Rough figures, taken from calculations and perturbed at random

Within approximate DFT-HSE06, a strontium–calcium defect pair ($\mathrm{Sr_{La}}$–$\mathrm{Ca_{La}}$) in rhombohedral lanthanum aluminum oxide in R$\bar{3}$c is found to have a transition level above valence band (0/-1) of 0.2 eV.
A silicon–phosphorus defect pair ($\mathrm{Si_{N}}$–$\mathrm{P_{Si}}$) in β-trisilicon tetranitride was studied in approximate DFT-HSE06 (remark: P_Si–Si_N(-2) can rearrange into a lower defect; some electrons of P_Si–Si_N(-3) may be the host's own; P_Si–Si_N can rearrange into a lower defect), where its transition level above valence band (-2/-3) equals 5.45 eV.